Compound  Space group  Theory  n-type DOS effective mass [m₀]
orthorhombic Ba₂YInO₅  #36  ML-r²SCAN+U  0.41